Surrogate-model predictions

1. 4H-SiC, +1 state of S on the C site paired with a C vacancy: surrogate r2SCAN migration barrier 4.37 eV
2. ZrO2, interstitially diffusing Al in the +1 charge state, monoclinic: ML-predicted r2SCAN migration energy 2.55 eV